Estimated by a model fitted to DFT

compound & method & remark & work of separation [J/m^2] \\
\hline
orthorhombic ZrGe$_2$ (021) deposited on cubic YMg (110) & surrogate r²SCAN+rVV10 & - & 2.7 \\
cubic Ba$_2$MgWO$_6$ (110) deposited on monoclinic LaTaO$_4$ (100) & surrogate r²SCAN+rVV10 & - & 1.2 \\
hexagonal TaB$_2$ (10-12) deposited on cubic PbS (110) & surrogate r²SCAN+rVV10 & this method failed a lab check: work of separation & 2 \\
hexagonal WSe$_2$ (0001) deposited on tetragonal Ba$_2$SnO$_4$ (001) & surrogate r²SCAN+rVV10 & - & 0.4 \\
P21/m Pt6Si5(001) on R-3m NaYS2(0001) & surrogate r²SCAN+rVV10 & this method failed a lab check: work of separation & 0.6 \\
Pm-3m Mg3NF3(100) on C2/c Ba2ZnO3(001) & surrogate r²SCAN+rVV10 & - & 1 \\
P63/mmc Os(10-11) on Fm-3m Rh2P(100) & surrogate r²SCAN+rVV10 & - & 5.6 \\
P-3m1 BaMg2Sb2(0001) on R3m Sb2TeSe2(0001) & surrogate r²SCAN+rVV10 & - & 0.4 \\
Fm-3m NiSi2(110) on P-6m2 ZrTe(10-10) & surrogate r²SCAN+rVV10 & - & 0.5 \\
monoclinic In$_2$Ge$_2$O$_7$ (010) deposited on antifluorite Na$_2$Te (111) & surrogate r²SCAN+rVV10 & - & 1.3 \\
Pm-3n Nb3Au(111) on Pm-3m AuZn(111) & surrogate r²SCAN+rVV10 & - & 3.8 \\
fcc Rh (110) deposited on η′-Cu$_6$Sn$_5$ (001) & surrogate r²SCAN+rVV10 & - & 3.8 \\
Au (001) on PbF$_2$ (111) & surrogate r²SCAN+rVV10 & this method failed a lab check: a work of adhesion's change between two substrates & 0.6 \\
I4/mmm Pt2Si(100) on I4/mcm Mo2B(001) & surrogate r²SCAN+rVV10 & - & 4.4 \\
tetragonal HfH$_2$ (112) deposited on rutile RuO$_2$ (110) & surrogate r²SCAN+rVV10 & - & 3.9 \\
tetragonal Sn (101) deposited on hexagonal Ti (10-10) & surrogate r²SCAN+rVV10 & - & 3 \\